Rough figures, taken from calculations and perturbed at random

Si migration by the interstitial mechanism in AlAs (F-43m) (zinc-blende, charge +2) was studied in approximate r2SCAN (remark: At the highest saddle the closed shell isn't the lowest electronic state), where its migration barrier (in all three dimensions) equals 1.69 eV.

Within approximate HSE06, the N_O-V_O complex in anatase TiO2 (I41/amd) (remark: N_O–v_O(+7) may not be converged; N_O–v_O(+1) is lower with its parts further apart; a level of N_O–v_O may be missing) is found to have a transition level above valence band (+7/+1) of 1.65 eV.

Ge on Si's site next to interstitial Cl in diamond cubic Si (Fd-3m) was studied in approximate HSE06, where its charge-conserving binding energy for Ge_Si(0) + Cl_i(+1) → Ge_Si–Cl_i(+1) equals -0.11 eV.

The nearest-neighbour configuration of Sn substituting for Ga and substitutional As on the Ga site in zinc-blende GaAs was studied in approximate HSE06, where its binding energy (positive if they attract) (As_Ga(+1) + Sn_Ga(+1) → As_Ga–Sn_Ga(+2)) equals -0.41 eV.